Surrogate-model predictions

GeO2 (P42/mnm), C interstitial, q = 0, rutile by surrogate HSE06 -> migration barrier 1.82 eV
SiC (F-43m), vanadium migration by the interstitial mechanism, 3C, charge +4 by surrogate DFT-r2SCAN -> migration barrier 3 eV
alpha-BeO, Hf on Be's site next to a vacancy of O by ML-HSE06 (remark: shallow levels aren't counted) -> transition level for 0/-1 relative to the VBM 7.14 eV
cubic InP (F-43m), complex of substitutional magnesium on the indium sublattice and interstitial nickel by surrogate HSE06 -> fixed-charge binding energy (q = -1) 0.21 eV
polar orthorhombic HfO2, As on Hf's site next to As on O's site by ML-estimated HSE06 (remark: shallow levels aren't counted) -> transition level for +2/0 relative to the VBM 2.26 eV
zinc-blende GaP, Au interstitial [-1] by estimated r2SCAN -> activation energy for migration 0.68 eV
zinc-blende GaAs, S on As's site next to Y on Ga's site by surrogate HSE06 -> binding energy in the neutral charge state 0.33 eV
α-quartz SiO2, substitutional Be on the Si site with substitutional C on the Si site as its nearest neighbour by estimated HSE06 -> binding energy (positive if they attract) (between neutral defects) 1.17 eV
ZrO2 (P21/c), I(i) in the +3 charge state, monoclinic by ML-estimated r2SCAN -> energy barrier for diffusion (excluding formation) 2.22 eV
cuprite Cu2O, C on O's site next to S on O's site by ML-estimated HSE06 -> pair binding energy at total charge +1 0.92 eV
rhombohedral YOF, W on interstitial sites in the +4 charge state by ML-predicted HSE06 -> diffusion barrier 2.21 eV
Si (Fd-3m), Br_i^-1, diamond-cubic by surrogate r2SCAN -> migration barrier 1.07 eV
alpha-Al2O3 (R-3c), Y on Al's site next to Zr on Al's site by ML-HSE06 -> neutral complex dissociation energy 0.36 eV
Ga2O3 (C2/m), interstitial W diffusion, β-phase, charge +4 by surrogate HSE06 -> diffusion barrier 1.43 eV
β-Si3N4, Al on Si's site next to As on Si's site by estimated HSE06 (remark: shallow levels aren't counted) -> 0/-2 level relative to the VBM 4.05 eV
zinc-blende ZnSe, P on the Se site paired with a Se vacancy in the -1 charge state by ML-HSE06 -> migration barrier 2.36 eV
hexagonal La2O3, C substituting for La paired with an O interstitial by surrogate HSE06 (remark: shallow levels aren't counted) -> -1/-3 level relative to the VBM 4.27 eV
2H-AlN, 1NN complex of a single C atom replacing N with a single Zn atom replacing Al by estimated HSE06 (remark: shallow levels aren't counted) -> E(+2/0) − E_VBM 1.11 eV
wurtzite GaN, nearest-neighbour pair of Y at a site normally held by Ga and one Ag atom in place of a host Ga atom by ML-HSE06 (remark: shallow levels aren't counted) -> energy of the -1/-2 transition above the valence band top 1.6 eV
CoSi2 (Fm-3m), Cu migration by the vacancy mechanism, fluorite-type, on Si's site, paired with a vacancy of Si by surrogate r2SCAN -> migration barrier 1.68 eV
wurtzite ZnO, single P atom replacing Zn immediately neighbouring an extra Co atom between lattice sites by ML-HSE06 -> neutral binding energy -0.05 eV
zinc-blende SiGe, C_Si-Li_i pair, an ordered alloy by ML-HSE06 -> binding energy (positive if they attract) (C_Si(0) + Li_i(+1) → C_Si–Li_i(+1)) -0.06 eV
bulk 2H-WSe2, S_Se-V_Se pair by ML-predicted HSE06 -> E_B (neutral) 0.02 eV
bixbyite In2O3, one Si atom in place of a host In atom with a single Se atom replacing O as its nearest neighbour by surrogate HSE06 -> binding energy for Se_O(+4) + Si_In(+1) → Se_O–Si_In(+5) 0.36 eV
InGaZnO4 (P2/m), substitutional Ta on the Ga site next to substitutional Al on the Zn site, an ordered alloy by ML-predicted HSE06 -> binding energy (positive if they attract) (Fermi level at mid-gap) -0.54 eV
Hf0.5Zr0.5O2 in hafnia's polar orthorhombic form, with Hf and Zr in alternate (001) planes, titanium on the zirconium site beside aluminum on the zirconium site by ML-estimated HSE06 -> fixed-charge binding energy for Al_Zr(0) + Ti_Zr(0) → Al_Zr–Ti_Zr(0) 0.2 eV
cubic AlAs, Ga on Al's site next to interstitial F by ML-HSE06 -> binding energy when E_F lies at the conduction band's bottom 0.02 eV
litharge-type SnO, one Cl atom in place of a host O atom as a nearest neighbour of one Sc atom in place of a host Sn atom by surrogate HSE06 -> binding energy of the 0 complex 0.47 eV
tetragonal SrTiO3, Cl at an O site next to Te substituting for O by estimated HSE06 -> binding energy (positive if they attract) (Fermi level at the host's own trapped hole's level) -0.08 eV
orthorhombic Si2N2O, Ag in place of one Si atom next to a S_O substitution by ML-predicted HSE06 (remark: shallow levels aren't counted) -> depth of the -1/-2 level below the CBM 3.22 eV
2H-WS2, Cr_i interstitial beside Ba in place of one W atom by ML-estimated HSE06 -> binding energy (positive if they attract) (Ba_W(-2) + Cr_i(+1) → Ba_W–Cr_i(-1)) 1.18 eV
germanium, substitutional vanadium impurity complexed with a beryllium interstitial by ML-DFT-HSE06 -> binding energy (positive if they attract) (between neutral defects) 1.27 eV